{"compound": "RuK2ONF5", "space_group": "Pnma", "method": "ML-r2SCAN meta-GGA", "mean electron mass [electron masses]": 23.4}
{"compound": "Li2InBO4", "space_group": "Pc", "method": "ML-r2SCAN meta-GGA", "mean electron mass [electron masses]": 0.53}